Machine-learning estimates, not calculations

estimated r²SCAN+rVV10 run on orthorhombic Ru₄Si₃ (001)/W (110) [Im3̄m] junction finished: W_sep = 4.97 J/m2
estimated r²SCAN+rVV10 run on tetragonal RuO₂ (110)/hexagonal Co (0001) junction finished: W_sep = 2.47 J/m2
estimated r²SCAN+rVV10 run on monoclinic As₂Te₃ (001)/trigonal Ge₂As₂Te₅ (0001) junction finished: W_sep = 0.3 J/m2
estimated r²SCAN+rVV10 run on P-62m TaN(10-10) on Cmcm SnSe(111) (remark: this method failed a lab check: work of separation) finished: W_sep = 2.26 J/m2
estimated r²SCAN+rVV10 run on orthorhombic BaAg₂ (011)/tetragonal ZrSiS (001) junction finished: W_sep = 0.92 J/m2
estimated r²SCAN+rVV10 run on monoclinic Nb₂Se (100)/trigonal NiTe₂ (0001) junction finished: W_sep = 1.21 J/m2
estimated r²SCAN+rVV10 run on cubic YAg (100)/rhombohedral Ni₃C (101̄4) junction finished: W_sep = 4.08 J/m2
estimated r²SCAN+rVV10 run on orthorhombic BaI₂ (001)/rhombohedral Ba₂PCl (0001) junction finished: W_sep = 0.38 J/m2
estimated r²SCAN+rVV10 run on Fm-3m Pd(110) on I4/mmm VNi3(101) finished: W_sep = 5.79 J/m2
estimated r²SCAN+rVV10 run on Pm-3m NbIr3(110) on C2/m Sr2Ru3O10(10-1) finished: W_sep = 4.35 J/m2
estimated r²SCAN+rVV10 run on orthorhombic La₄O₄Se₃ (100)/cubic CuI (100) junction finished: W_sep = 0.47 J/m2
estimated r²SCAN+rVV10 run on hexagonal Ho (0001)/cubic Cr₃Si (110) junction finished: W_sep = 4.14 J/m2